Surrogate-model predictions

## HfO2 (hafnium(IV) oxide) (space group Pca2_1, orthorhombic), Pd_i migration, polar orthorhombic, +2 charge state
ML-estimated DFT-r2SCAN results
migration barrier: 2.15 eV

## SiC (space group P63mc), N migration by the vacancy mechanism, 4H, on Si's site, paired with a vacancy of Si, charge +2
estimated DFT-HSE06 results
migration barrier: 7.39 eV

## Al2O3 (space group C2/m), Hf migration by the interstitial mechanism, θ-phase, charge +1
estimated DFT-r2SCAN results
migration barrier: 1.7 eV

## ZnO (zinc monoxide), Ti_i migration, +4 charge state
estimated DFT-r2SCAN results
migration barrier: 1.42 eV

## CdTe (cadmium(II) telluride), Ti_i migration, +3 charge state
ML-estimated DFT-HSE06 results
migration barrier: 1.27 eV

## ZrO2 (zirconium(IV) oxide) (space group P4_2/nmc, tetragonal), vacancy-assisted diffusion of substitutional iron on zirconium sites, tetragonal, neutral
ML-estimated DFT-r2SCAN results
migration barrier: 3.36 eV

## TiO2 (titanium(IV) oxide) (space group I4_1/amd, tetragonal), vacancy-assisted diffusion of substitutional zinc on titanium sites, anatase, -6 charge state
ML-DFT-r2SCAN results
migration barrier: 2.03 eV

## Si2N2O (disilicon dinitride oxide) (space group Cmc2_1, orthorhombic), Mn_i migration, orthorhombic, +2 charge state
surrogate DFT-HSE06 results
migration barrier: 0.45 eV